# Output of a DFT surrogate

rhombohedral BaLaAuS₃ (space group R3m); ML-HSE06 hybrid DFT; estimated band gap 2.65 eV
rhombohedral Ca₇Ru₂O₁₂ (space group R32); ML-HSE06 hybrid DFT; estimated band gap 2.81 eV
monoclinic NiRuF₅ (space group C2/c); ML-HSE06 hybrid DFT; estimated band gap 2.69 eV
LiMg2AlBi2H2 (space group P-4m2); ML-HSE06 hybrid DFT; estimated band gap 1.22 eV
orthorhombic RbIO₄ (space group Pnma); ML-DD-RSH-CAM with spin-orbit coupling; estimated band gap 7.74 eV
tetragonal Mg₄Zn₂Pd₃Se₃ (space group I-4m2); ML-HSE06 hybrid DFT; estimated band gap 0.00 eV
monoclinic BeSnO₄ (space group P2/c); ML-GW (G0W0@HSE06); estimated band gap 5.38 eV
trigonal Sr₃Ir₂H₁₂ (space group P-3m1); ML-HSE06 hybrid DFT; estimated band gap 4.62 eV
triclinic HfZrSnO₆ (space group P-1); ML-HSE06 hybrid DFT; estimated band gap 4.86 eV
tetragonal AcZn₂PN₄ (space group I-42m); ML-HSE06 hybrid DFT; estimated band gap 2.84 eV
Zn2NI (space group Pnma); ML-HSE06 hybrid DFT; estimated band gap 2.92 eV
GaY3Se6 (space group Cmc21); ML-HSE06 hybrid DFT; estimated band gap 2.36 eV